Output of a DFT surrogate for known or invented materials

## Rb2SnSe2S [C2/m], neutral Se vacancy, Se-rich
ML-r2SCAN+rVV10 results
change in net magnetic moment: 0.0 μ_B

## zirconium difluoride [I4/mmm, no. 139], V$_\text{F}^{0}$ center, under fluorine-rich conditions
ML-r2SCAN meta-GGA results
change in net magnetic moment: 1.0 μ_B

## Ta3Ga2Mo [P4132], neutral Ga vacancy, Ga-rich
ML-r2SCAN meta-GGA results
change in net magnetic moment: 0.0 μ_B

## SrPb2US6 [R3], neutral Sr vacancy, Sr-rich
ML-r2SCAN meta-GGA results
change in net magnetic moment: 0.0 μ_B

## BaHf$_{5}$O$_{11}$ [P2$_{1}$/c, no. 14], V$_\text{Ba}^{0}$ center, under barium-rich conditions
ML-r2SCAN meta-GGA results
change in net magnetic moment: 0.2 μ_B

## ScPd2Al3 [P6/mmm], neutral Al vacancy, Al-rich
ML-r2SCAN meta-GGA results
change in net magnetic moment: 0.0 μ_B

## RbCu$_{2}$S$_{3}$ [C2/m, no. 12], V$_\text{Cu}^{0}$ center, under copper-rich conditions
ML-r2SCAN+rVV10 results
change in net magnetic moment: 0.0 μ_B

## BeSe [F-43m], neutral Be vacancy, Be-rich
ML-r2SCAN meta-GGA results
change in net magnetic moment: 1.9 μ_B

## ZnIr$_{2}$S$_{4}$ [Fd$\bar{3}$m, no. 227], V$_\text{Zn}^{0}$ center, under zinc-rich conditions
ML-r2SCAN meta-GGA results
change in net magnetic moment: 0.1 μ_B

## silicon disulfide [Ibam, no. 72], V$_\text{Si}^{0}$ center, under silicon-rich conditions
ML-r2SCAN+rVV10 results
change in net magnetic moment: 0.0 μ_B

## ZnSn$_{2}$SiO$_{5}$ [P$\bar{1}$, no. 2], V$_\text{O}^{0}$ center, under oxygen-rich conditions
ML-r2SCAN meta-GGA results
change in net magnetic moment: 0.0 μ_B

## C10H13NO3 [P-1], neutral C vacancy, C-rich
ML-r2SCAN meta-GGA results
change in net magnetic moment: 0.0 μ_B

## CuScCr$_{4}$Se$_{8}$ [F$\bar{4}$3m, no. 216], V$_\text{Cu}^{0}$ center, under copper-rich conditions
ML-r2SCAN meta-GGA results
change in net magnetic moment: -1.8 μ_B

## yttrium oxide [C2/m, no. 12], V$_\text{Y}^{0}$ center, under yttrium-rich conditions
ML-r2SCAN meta-GGA results
change in net magnetic moment: 1.2 μ_B

## tetragonal tungsten bronze Ba$_{3}$Ta$_{5}$O$_{15}$, V$_\text{Ta}^{0}$ center, under tantalum-rich conditions
ML-r2SCAN meta-GGA results
change in net magnetic moment: 0.0 μ_B

## AgMn$_{2}$S$_{4}$ [Fd$\bar{3}$m, no. 227], V$_\text{Ag}^{0}$ center, under silver-rich conditions
ML-r2SCAN meta-GGA results
change in net magnetic moment: -1.4 μ_B

## TiSnO$_{4}$ [Cmmm, no. 65], V$_\text{Sn}^{0}$ center, under tin-rich conditions
ML-r2SCAN meta-GGA results
change in net magnetic moment: 0.0 μ_B

## Gd$_{2}$CuTiO$_{6}$ [P2$_{1}$/c, no. 14], V$_\text{O}^{0}$ center, under oxygen-rich conditions
ML-r2SCAN+U results
change in net magnetic moment: 0.0 μ_B

## MnSnGeTe$_{4}$ [P422, no. 89], V$_\text{Te}^{0}$ center, under tellurium-rich conditions
ML-r2SCAN+rVV10 results
change in net magnetic moment: 0.0 μ_B

## MoSi$_{2}$O$_{7}$ [Cccm, no. 66], V$_\text{Mo}^{0}$ center, under molybdenum-rich conditions
ML-r2SCAN meta-GGA results
change in net magnetic moment: 0.2 μ_B

## Y$_{4}$GeTe$_{3}$ [Cmmm, no. 65], V$_\text{Y}^{0}$ center, under yttrium-rich conditions
ML-r2SCAN meta-GGA results
change in net magnetic moment: 0.0 μ_B

## MgVPdCu [Pmmm], neutral V vacancy, V-rich
ML-r2SCAN meta-GGA results
change in net magnetic moment: 2.5 μ_B

## LaV$_{2}$AsAu [Cmcm, no. 63], Vac$_\text{Au}^{0}$ center, under gold-rich conditions
ML-r2SCAN meta-GGA results
change in net magnetic moment: 0.0 μ_B

## SrFe$_{4}$P$_{2}$ [P4$_{2}$/mnm, no. 136], V$_\text{P}^{0}$ center, under phosphorus-rich conditions
ML-r2SCAN meta-GGA results
change in net magnetic moment: 1.1 μ_B

## Ba$_{2}$NiTiO$_{6}$ [P$\bar{3}$m1, no. 164], V$_\text{Ti}^{0}$ center, under titanium-rich conditions
ML-r2SCAN+U results
change in net magnetic moment: 1.4 μ_B

## CrNi$_{5}$Sb [P4/mmm, no. 123], V$_\text{Ni}^{0}$ center, under nickel-rich conditions
ML-r2SCAN meta-GGA results
change in net magnetic moment: 0.1 μ_B

## barium peroxide [Pnma, no. 62], V$_\text{Ba}^{0}$ center, under barium-rich conditions
ML-r2SCAN meta-GGA results
change in net magnetic moment: 1.9 μ_B

## ZnMnIrO$_{6}$ [P312, no. 149], V$_\text{Ir}^{0}$ center, under iridium-rich conditions
ML-r2SCAN+U results
change in net magnetic moment: 1.4 μ_B

## V$_{7}$S$_{13}$ [P$\bar{1}$, no. 2], Vac$_\text{V}^{0}$ center, under vanadium-rich conditions
ML-r2SCAN+U results
change in net magnetic moment: -4.6 μ_B

## K$_{3}$NaRe$_{2}$O$_{9}$ [P6$_{3}$/mmc, no. 194], V$_\text{K}^{0}$ center, under potassium-rich conditions
ML-r2SCAN meta-GGA results
change in net magnetic moment: 0.8 μ_B

## ordered ScSb$_{0.75}$P$_{0.25}$ [C2, no. 5], V$_\text{Sc}^{0}$ center, under scandium-rich conditions
ML-r2SCAN meta-GGA results
change in net magnetic moment: 0.0 μ_B

## Ba2Pt3O8 [R-3m], neutral Ba vacancy, Ba-rich
ML-r2SCAN meta-GGA results
change in net magnetic moment: 0.3 μ_B